These calculated values have been blurred a little, so none is exact

[approximate DFT-r2SCAN] fcc Al, Mg–vacancy pair moving on the Al sublattice: migration barrier (in all three dimensions) = 0.82 eV
[approximate DFT-HSE06] Si [Fd-3m], Zr migration by the interstitial mechanism, diamond-cubic, charge +1, unpaired electrons: 3 (remark: If the spin changes on the way, to 1 unpaired electrons, the barrier in r2SCAN could be as low as 2.15 eV; If the spin changes on the way, to 1 unpaired electrons, the barrier in HSE06 could be as low as 2.20 eV): migration barrier (in all three dimensions) = 2.7 eV
[approximate DFT-r2SCAN] zinc-blende CdTe, interstitial Ni diffusion, q=+1, unpaired electrons: 1 (remark: The search reached its limit of time before it had tried every likely hop, so a lower path is likelier than usual): migration barrier (in all three dimensions) = 0.37 eV
[approximate DFT-r2SCAN] YF3 [Pnma], Hf migration by the interstitial mechanism, orthorhombic, charge +4 (remark: The lowest form's or the saddle's largest moves, in the smaller cell and then in HSE06, add up to over 0.8 Å, so HSE06's value is less sure): migration barrier (along [0 1 0]) = 1.66 eV
[approximate DFT-r2SCAN] GaAs [F-43m], Te migration by the vacancy mechanism, zinc-blende, on As's site, paired with a vacancy of As, charge -2: migration barrier (in all three dimensions) = 3.23 eV